Approximate values from a learned model for materials that may not exist

crystal & space group & case & method & heat of solution from its element [eV] \\
\hline
Bi & R-3m & dilute Ba solute & ML-r²SCAN+rVV10 & -1.3 \\